A fitted model's guesses for possibly hypothetical materials

| compound | theory | remark | electron barrier [eV] |
|---|---|---|---|
| Mg(0001) contact to 1L ZrSe2 | ML-r2SCAN+rVV10 with HSE06 band edges | this method failed a lab check | 0.23 |